Rough figures, taken from calculations and perturbed at random.

With the approximate PBE0 functional, the (8+/6+) transition level above the valence band for a defect pair of a S dopant on an O site and a C dopant on an O site (S_O–C_O) in monoclinic hafnium oxide (remark: the host may rearrange around C_O–S_O(+8); C_O–S_O(+8) may not be converged; C_O–S_O(+6) may not be converged; a level of C_O–S_O may be missing) works out to 1.4 eV.
For Al on Zr's site next to Sr on Zr's site in monoclinic ZrO2 (P21/c) (remark: the host may rearrange around Al_Zr–Sr_Zr(0); the host may rearrange around Al_Zr–Sr_Zr(-1)), the approximate PBE0 (0/−) acceptor level above the valence band is about 1.23 eV.
For C on O's site next to interstitial H in HfO2 (Pca21), we find the approximate HSE06 hybrid DFT metastable (+/0) donor level above the valence band to be 3.3 eV.
With approximate HSE06 hybrid DFT, the dopant segregation energy (interface minus Si bulk) for the Ge/Si(111) heterojunction with O incorporated interstitially at the interface (sheet concentration of 1.95×10¹⁴ atoms/cm²) is 0.0 eV.
Estimated (0/−) acceptor level above the valence band for a defect pair of a Zr dopant on an Y site and a Ca dopant on an Y site (Zr_Y–Ca_Y) in bixbyite yttrium oxide (approximate r2SCAN meta-GGA): 4.4 eV.
Next is Hf-vacancy-assisted migration of Hf-site Y in monoclinic hafnium oxide (q = -5) (remark: The guest and the vacancy have formal charges of one sign, so they may repel, and be kept together only by the definition), where approximate r2SCAN meta-GGA puts the upper limit on E_mig for (1 0 0) in-plane diffusion at about 3.37 eV.
Property: n-type barrier height; system: AlGaSb2 (110) contacted by CoSi2 (remark: this method failed a lab check: a barrier's change between two contacts on one III–V crystal; this method failed a lab check: a barrier's change between two nitrides or other such compounds on Si or Ge); approximate r²SCAN with HSE06 band edges value: 0.8 eV.
Within the approximate HSE06 hybrid DFT approximation, the binding energy of the complex (energy cost of separating the pair) for (C_O-W_Hf)^{6+} from C_O^{4+} + W_Hf^{2+} for a defect pair of a W dopant on a Hf site and a C dopant on an O site (W_Hf–C_O) in ordered Hf0.5Zr0.5O2 (Pc, ordered alloy) (remark: the host may rearrange around C_O–W_Hf(+6); C_O–W_Hf(+6) may not be converged; the host may rearrange around C_O(+4)) takes the value about 0.11 eV.
Checked the approximate r2SCAN meta-GGA interface segregation energy with respect to a bulk-like site in Si0.75Ge0.25 for Pb substituting for Ge or Si at the Si/Si0.75Ge0.25(001) interface (sheet concentration of 1.66×10¹⁴ atoms/cm²) (remark: the alloy is an ordered stand-in) and got about -0.01 eV.
